Surrogate-model predictions

P on the Si sublattice as a nearest neighbour of the H_i defect in diamond cubic Si (Fd-3m) was studied in ML-predicted HSE06, where its binding energy for E_F pinned at mid-gap equals 0.5 eV. Within ML-predicted HSE06, the Ba_Ga-V_Ga complex in beta-Ga2O3 (C2/m) is found to have a binding energy of the -4 complex of -0.12 eV. Within ML-estimated HSE06, the Ga_Hf-Y_Hf complex in HfSiO4 (I41/amd) is found to have a pair binding energy at total charge 0 of 0.68 eV. One W atom in place of a host Sn atom and a single Zr atom replacing Sn on neighbouring sites in alpha-SnO was studied in ML-estimated HSE06, where its binding energy (attraction positive) for W_Sn(0) + Zr_Sn(0) → W_Sn–Zr_Sn(0) equals 0.08 eV. Within estimated HSE06, a complex of an extra Li atom between lattice sites and substitutional N on the Ge site at nearest-neighbour separation in germanium is found to have a binding energy with the Fermi level at mid-gap of 0.98 eV. The Be_i defect paired with one O atom in an interstitial position at nearest-neighbour distance in monoclinic HfO2 was studied in estimated HSE06, where its binding energy of the pair in charge state -2 equals 0.43 eV. Within surrogate HSE06, a nearest-neighbor pair of interstitial F and Sn on the Si site in 4H-SiC (P63mc) is found to have a binding energy (positive if they attract) (Sn_Si(0) + F_i(-1) → Sn_Si–F_i(-1)) of 0.19 eV. The nearest-neighbour configuration of Li at an interstitial site and a vacancy on the As sublattice in CuAu-I ordered InGaAs2 (P-4m2) (an ordered alloy) was studied in ML-HSE06, where its binding energy when E_F lies at mid-gap equals -0.01 eV. Within ML-predicted HSE06, F on Te's site next to P on Te's site in sphalerite-type CdTe is found to have a neutral binding energy of 1.95 eV. As on N's site next to Ba on Ga's site in wurtzite GaN was studied in ML-estimated HSE06, where its binding energy (positive if they attract) (Fermi level at the valence band's top) equals 1.38 eV. Within estimated HSE06, a complex of the Hf_B substitutional defect and one Sn atom in place of a host B atom at nearest-neighbour separation in h-BN is found to have a stabilization energy of the pair in Hf_B(+1) + Sn_B(+1) → Hf_B–Sn_B(+2) of -0.62 eV. Within ML-estimated HSE06, a barium atom occupying an indium site next to strontium on the zinc site in crystalline InGaZnO4, with Ga and Zn ordered in rows is found to have a binding energy (Fermi level at the valence band's top) of 0.06 eV.